Rough figures, taken from calculations and perturbed at random

monoclinic HfO2, La at a site normally held by Hf and one Lu atom in place of a host Hf atom on neighbouring sites by approximate HSE06 (remark: the host may rearrange around La_Hf–Lu_Hf(+1); the host may rearrange around La_Hf(+1)) -> energy gain upon La_Hf(+1) + Lu_Hf(0) → La_Hf–Lu_Hf(+1) 1.39 eV
Hf0.5Zr0.5O2 in hafnia's polar orthorhombic form, with Hf and Zr in alternate (001) planes, complex of a Ga atom occupying a Hf site and a Sc_Hf substitution by approximate HSE06 (remark: Ga_Hf–Sc_Hf(-4) can rearrange into a lower defect; some electrons of Ga_Hf–Sc_Hf(-4) may be the host's own; the host may rearrange around Ga_Hf–Sc_Hf(-4); some electrons of Ga_Hf(-3) may be the host's own; the host may rearrange around Ga_Hf(-3)) -> energy gain upon Ga_Hf(-3) + Sc_Hf(-1) → Ga_Hf–Sc_Hf(-4) -0.22 eV
4H-SiC, complex of sulfur in place of one carbon atom and sulfur substituting for carbon by approximate HSE06 -> pair binding energy (S_C(0) + S_C(0) → S_C–S_C(0)) 0.09 eV
α-quartz SiO2, substitutional Al on the Si site and Al on the Si sublattice side by side by approximate HSE06 -> binding energy with the Fermi level at the valence band's top -0.24 eV
beta-Ga2O3 (C2/m), 1NN complex of the O vacancy with a single Li atom replacing Ga by approximate HSE06 -> binding energy, neutral complex from neutral partners 5.24 eV
crystalline InGaZnO4, with Ga and Zn ordered in rows, N_O substitution beside Ga on the Zn site by approximate HSE06 -> pair binding energy (Ga_Zn(+1) + N_O(-1) → Ga_Zn–N_O(0)) 1.46 eV
α-Al2O3 (R-3c), 1NN complex of Zr on the Al sublattice with the Zn-on-Al substitution by approximate HSE06 -> stabilization energy of the pair in Zn_Al(-1) + Zr_Al(0) → Zn_Al–Zr_Al(-1) 0.24 eV
silicon, Se_Si-F_i complex by approximate HSE06 -> binding energy of the complex formed via Se_Si(+1) + F_i(-1) → Se_Si–F_i(0) 1.12 eV